Estimates for ideal, clean interfaces

We ran estimated r2SCAN+rVV10 on hexagonal Nb₃Te₄(101̄0) on a cubic RhSi(100) substrate and found that its separation work is 1.62 J/m2.